Predictions of a model fitted to DFT for known or invented materials (not first-principles results)

When B2CoS4 (#121) is calculated with ML-r2SCAN+rVV10, the lead of parallel spins over the best other order is -35 meV per magnetic atom.

We ran ML-r2SCAN+rVV10 on Fm-3m HfN(100) on R-3m LaCuO2(11-20) and found that its interface dipole is 0.90 eV.